Estimated by a model fitted to DFT

Within estimated HSE06, Ti in place of one Zr atom next to a H_i interstitial in Hf0.5Zr0.5O2 in hafnia's polar orthorhombic form, with Hf and Zr in alternate (001) planes is found to have a neutral-state association energy of 1.95 eV.